Surrogate-model predictions

With estimated HSE06, we obtain for hydrogen in an interstitial position paired with a substitutional vanadium atom in Si (remark: shallow levels aren't counted) a transition level above valence band (+2/+1) of 0.07 eV.
Calculations on La on the Hf site beside Cu at a Hf site in monoclinic HfO2 with ML-HSE06 (remark: shallow levels aren't counted) yield a +1/0 level, VBM-referenced of 0.4 eV.
With estimated HSE06, we obtain for the Sb_Ga-Zn_Ga complex in β-Ga2O3 (remark: shallow levels aren't counted) a transition level for +1/-1 relative to the VBM of 3.81 eV.
Calculations on substitutional arsenic on the gallium sublattice next to molybdenum at a gallium site in wurtzite GaN with estimated HSE06 (remark: shallow levels aren't counted) yield a E(+3/+2) − E_VBM of 1.55 eV.
With ML-predicted HSE06, we obtain for the Ga-on-Si substitution immediately neighbouring Bi substituting for C in 4H-SiC (remark: shallow levels aren't counted) a +1/0 charge-state transition energy above the VBM of 0.98 eV.
With ML-predicted HSE06, we obtain for an extra, interstitial oxygen atom beside magnesium at an indium site in InGaZnO4 (P2/m) (an ordered alloy) (remark: shallow levels aren't counted) a position of the +1/0 level above the VBM of 0.35 eV.
Calculations on Cu on In's site next to Zr on In's site in bixbyite In2O3 with surrogate HSE06 (remark: shallow levels aren't counted) yield a position of the +1/0 level above the VBM of 0.9 eV.
Calculations on Hf at a site normally held by Ga directly beside the I-on-As substitution in zinc-blende GaAs (F-43m) with ML-estimated HSE06 (remark: shallow levels aren't counted) yield a transition level above valence band (0/-1) of 1.34 eV.